# Neural-network predictions for known or invented materials (not calculations)

Rh6Pt2Cu9 [P2] by ML-r²SCAN → shear modulus G 72 GPa
Sc4Zr13Hf2N17 [P-1] by ML-r²SCAN → shear modulus G 153 GPa
amorphous lanthanum niobium aluminum oxide (La0.48Nb0.36Al0.16O1.86) by ML-r2SCAN+rVV10 (remark: a learned potential made the glass) → formation energy E_f -3.39 eV atom⁻¹
ordered MgTe0.25Se0.75 [R3m], N_Te by ML-r2SCAN+rVV10 with HSE06 band edges (remark: further charges may be stable) → acceptor level (-1/0) above E_v 0.38 eV
ZnMgCaP2 [P2/m] by ML-r²SCAN → ε(0) 15.6
Rh(Ca) alloy at 550 K by ML-r²SCAN → Gibbs free energy of grain boundary segregation -1.24 eV
W(110) deposited on Sn-terminated SrSnO3(010) by ML-r2SCAN+rVV10 (remark: this method failed a lab check) → reversible work per unit area to separate the interface into two free surfaces 3.09 J/m^2
CuAl2 contact on Si(001) by ML-r2SCAN with HSE06 band edges (remark: this method failed a lab check) → Schottky barrier to the conduction band 0.53 eV
SnSiCl6 [R-3] by ML-r2SCAN+rVV10 → heat of formation -1.30 eV atom⁻¹
a-S-Ge-Si (35 at.% Ge and 10 at.% Si, balance S) by ML-HSE06 (remark: a learned potential made the glass) → predicted gap without tail states 2.47 eV
HfPN3 [C2/c] by ML-r²SCAN → ε(0) 19.0
PdGa4USe2S6 [P21/m] by ML-rev-vdW-DF2 → heat of formation -0.75 eV atom⁻¹